# Neural-network predictions (not simulated directly)

Ga0.8125In0.1875As/Ga0.75In0.25As heterostructure, coherently strained to (001)-oriented AlP0.625Sb0.375
functional: ML-HSE06 with spin–orbit coupling
remark: this method failed a lab check
conduction band offset E_c(In0.25Ga0.75As) − E_c(In0.1875Ga0.8125As): -0.04 eV

bilayer PtSeS4
functional: ML-r2SCAN+rVV10
remark: this method failed a lab check
reversible work of separation per unit interface area: 0.282 J/m^2

SiGe (001) contacted by VRh3
functional: ML-r2SCAN with HSE06 band edges
remark: this method failed a lab check
Schottky barrier to the conduction band: 0.77 eV

BaVO3 [Pnma]
functional: ML-DFT-HSE06
high-frequency dielectric constant ε_∞: 4.00

monoclinic MgYMn4O7 [C2, #5]
functional: ML-DFT-HSE06
high-frequency dielectric constant ε_∞: 4.42

Pt4Si3Ga2 [C2/m]
functional: ML-DFT-r2SCAN
intraband plasma frequency: 5.11 eV

triclinic B26P3 [P-1, #2]
functional: ML-DFT-HSE06
high-frequency dielectric constant ε_∞: 7.29

monoclinic Sn2RuSe6(1 0 0) [C2/m, #12]
functional: ML-r2SCAN+rVV10
E_surf: 0.18 J/m^2

monoclinic Ag2MgSiSeS3(0 1 0) [Cm, #8]
functional: an ML model of the study of adsorption in HSE06 (starting from r2SCAN's structures)
ΔE_H* (HSE06): 1.03 eV

amorphous Bi52Sb8Hf15Te25
functional: ML-r2SCAN with HSE06's shift
remark: a learned potential made the glass; this method failed a lab check
estimated optical band gap (Tauc): 0.80 eV

monoclinic Rb3Na2Sb2I2Br3 [C2/m, #12]
functional: ML-r2SCAN+rVV10
hole mass: 0.67 mₑ

orthorhombic HfW2B4(0 1 7) [Immm, #71]
functional: ML-DFT-r2SCAN
E_vac − E_F: 4.35 eV